Estimates, from a fitted model

Columns: ML-estimated lattice parameter a [Angstrom]; ML-estimated thermal conductivity [W/(m K)]
Fe$_2$Si$_3$ (No. 194): 4.960, 9.7
Rb$_2$YbCl$_4$ (No. 139): 5.755, 0.99
MnRb2C4N4 (R-3c, rhombohedral): 9.42, 1.68
Sr$_{0.99}$Eu$_{0.01}$VO$_{2.93}$ (No. 221): 3.824, 21.6
Ni$_{2.77}$Fe$_{0.23}$Co$_{0.01}$Ge$_{0.97}$S$_{0.02}$ (No. 221): 4.306, 7.9
GdCu$_{0.56}$In$_{1.44}$ (No. 194): 5.528, 14.1
Ga$_{0.9}$Ni$_{0.1}$ (No. 225): 8.31, 39.3
NaSi$_3$Pd (No. 107): 4.358, 26.7